{"compound": "NiOs2", "space_group": "Cmcm", "method": "ML-DFT-r2SCAN", "predicted E_g [eV]": 0.00}
{"compound": "K2SeO4", "space_group": "Fddd", "method": "ML-DFT-r2SCAN", "hole eff. mass [m_e]": 8.8}
{"compound": "film of YP(100) on TcP3(100)", "method": "ML-r²SCAN+rVV10", "remark": "this method failed a lab check", "work of interfacial separation [J/m^2]": 1.35}
{"compound": "Co2FeAl(100)/BaSrTi2O6(110) [perovskite (100)] contact, fit 2", "method": "ML-r²SCAN+rVV10 with HSE06 band edges", "remark": "this method failed a lab check", "n-type SBH [eV]": 0.51}
{"compound": "CsAu(110) on top of hexagonal MgS(10-10)", "method": "ML-r²SCAN+rVV10 with HSE06 band edges", "valence-band offset (CsAu minus MgS) [eV]": 1.92}
{"compound": "HfCs4Se4", "space_group": "I-42m", "method": "ML-r²SCAN and r²SCAN+rVV10", "ion-clamped dielectric constant": 3.55}
{"compound": "EuNa2Cl4 (100)", "space_group": "Pbam", "system": "from the bulk band edges", "method": "ML-DFT-HSE06", "ionization potential (IP) [eV]": 4.90}
{"compound": "Ta2AlC on GaSb(001)", "method": "ML-DFT-r2SCAN", "areal energy density of the interface [J/m^2]": 1.01}
{"compound": "Li3NaKCs3Se4", "space_group": "P2_1/m", "method": "ML-DFT-HSE06", "predicted E_g [eV]": 3.27}
{"compound": "Bi3GaO6", "space_group": "Pc", "system": "temperature: 300", "method": "ML-DFT-r2SCAN", "average lattice thermal conductivity κ_L at 300 K without isotope scattering (Boltzmann transport equation, r2SCAN) [W m⁻¹ K⁻¹]": 1.14}
{"compound": "film of 1T'-MoTe2(001) on Mg2V2O7(001)", "method": "ML-r²SCAN+rVV10", "remark": "this method failed a lab check", "work of interfacial separation [J/m^2]": 0.30}
{"compound": "C10H8CdClN3O2", "space_group": "P-1", "method": "ML-r²SCAN+rVV10", "conduction-band effective mass [m_e]": 6.6}
{"compound": "C8H5MnO3", "space_group": "P2_1/c", "system": "indium dopant on a carbon site, in the growth that favours it most", "method": "ML-r²SCAN with HSE06 band edges", "remark": "further charges may be stable", "energy of defect formation with the Fermi level at the gap centre [eV]": 3.65}
{"compound": "amorphous Ge12Se88", "method": "an ML model of a learned potential", "mass density (ρ) [g/cm^3]": 4.01}
{"compound": "amorphous 45.7Al2O3–26.7La2O3–27.6HfO2 (mol%)", "method": "ML-r²SCAN with HSE06's shift", "remark": "a learned potential made the glass; this method failed a lab check", "predicted E_g (Tauc) [eV]": 5.86}
{"compound": "RhY3Si3", "space_group": "C2/m", "system": "neutral silicon vacancy, Si-rich", "method": "ML-DFT-r2SCAN", "defect formation energy [eV]": 2.70}